Estimated by a model fitted to DFT

Calculations on P63/mmc Os(10-10) on a R-3m RbSmO2(10-11) substrate with surrogate r²SCAN+rVV10 (remark: this method failed a lab check: work of separation) yield a work of separation of 1.31 J/m². With surrogate r²SCAN+rVV10, we obtain for CoAl(110) on a Ru-terminated caesium chloride-type RuSi(111) substrate (remark: this method has passed no lab check, and failed one on pairs that react) a work of separation of 3.58 J/m².